Task: estimate the ML-r2SCAN+rVV10 result for amorphous Ti14Ag8Se78 (remark: a learned potential made the glass).
Answer: mass density (ρ) 4.76 g/cm³

Q: What does ML-r2SCAN+rVV10 with HSE06 band edges give for Ti_Al in ZnAlSbTe (R3m) (remark: further charges may be stable)?
A: The (+/0) CTL above the VBM is 0.43 eV.

Q: What does ML-r²SCAN give for Li/Sn site exchange in lithium tin phosphide (LiSnP) (R-3m) (charge: 0)?
A: The ΔE for site exchange of a nearby atom pair is 0.97 eV.

Q: What does ML-HSE06+D3 give for Bi9O8(OH)F (P21)?
A: The predicted band gap is 0.05 eV.

Task: estimate the ML-r²SCAN result for zinc oxide (0001) contacted by palladium diarsenide.
Answer: interfacial energy per unit area (γ_int) 1.47 J/m2

Task: estimate the ML-r2SCAN with HSE06's shift result for amorphous Ge13Si23Te31S33 (remark: a learned potential made the glass; this method failed a lab check).
Answer: predicted Tauc band gap 1.16 eV

Task: estimate the ML-HSE result for aluminum gallium copper oxide (Al4Ga2Cu3O15) (R-3c).
Answer: predicted band gap 0.00 eV

Q: What does ML-r²SCAN give for amorphous Fe60B13P27 (remark: a learned potential made the glass)?
A: The formation energy E_f is -0.09 eV atom⁻¹.

Q: What does ML-r2SCAN+rVV10 give for Sr5Te4O (Immm) (evaluated at temperature T = 300 K)?
A: The lattice thermal conductivity without isotope scattering is 2.29 W/mK.

Q: What does ML-r²SCAN give for lanthanum platinum bismuthide (P63mc)?
A: The bulk resistivity at room temperature is 83 uOhm cm.

Q: What does ML-r2SCAN+rVV10 with HSE06 band edges give for zirconium tritelluride (001) (P21/m) deposited on potassium bromide (100) (Fm-3m) (remark: this method failed a lab check)?
A: The Schottky barrier to the conduction band is 3.86 eV.

Q: What does ML-r2SCAN+rVV10 with HSE06 band edges give for a Si3Ge (110) (P-4m2) [diamond structure (100)]/calcium magnesium nitride (0001) (P-3m1) stack?
A: The ΔEv (Si3Ge relative to CaMg2N2) is 0.95 eV.